Estimates, from a fitted model

For each compound: ML-estimated band gap energy [electron volts]; ML-estimated modulus of rigidity [GPa]
Y₂V₂BrO₉, 3.16 41
RbHgC3N3O3, 3.97 7.4
MgSnP₂, 1.92 28
CaC2(SO)2, 3.49 15
K₀.₈₉Rb₀.₁₁CdCO₃F, 5.21 24
LuGa₃Se₆, 2.23 21
NbSe4Br4O, 1.47 8
Zn₂TeSe, 2.23 26
Tl4Ge5S12 (P-1), 2.40 11
AgB₃As₂S₁₀, 2.18 12
Ca₀.₆Sr₀.₄TiO₃, 3.31 110
CsPS₅O₁₇, 6.03 11
Li₁.₉₂Cu₀.₀₈SnHgTe₄, 0.66 11
Ca₀.₉₅RuPb₀.₀₅O₃, 0.50 68
Zn0.9Co0.1I2, 3.46 8
Li2Ta15O32, 0.66 74
Ag₀.₉Na₀.₁InTe₂, 0.95 13
ZnAs₂S₆, 2.35 12
Ba₂ScIn₀.₆₂Ga₀.₃₈S₅, 2.81 27
Cs₂MgPb₄Br₁₀Cl₂, 3.43 7.3
Ba₂Zn₃O₅, 3.82 44
CsF₅Sn₂, 4.62 12
Gd4Ti(SO)4, 1.11 48
NaFeW₁.₂₅Mo₀.₇₅O₈, 2.17 31
LaSb₀.₉₄Bi₀.₀₆Se₂O, 0.91 26
LaCoSi₄N₇ (P6₃mc), 3.15 100
ZnGa₁.₅Al₀.₅O₄, 4.91 90
Sr₁.₉₉Eu₀.₀₁Si₅N₈, 4.23 100
CuIn0.9Ga0.1S2 (I-42d), 1.55 27
Rb1.77N0.23H0.48TeCl6, 2.63 6.8
Sr₀.₆Ba₀.₄Bi₂O₆, 2.37 35
Li₀.₉₇Ag₀.₀₃In₂CuSe₄, 1.42 18